compound  symmetry  method  interband ε2 (1 eV)
Li2Ce4Ga18Ir3  P-3m1, No. 164  ML-r2SCAN meta-GGA  39.2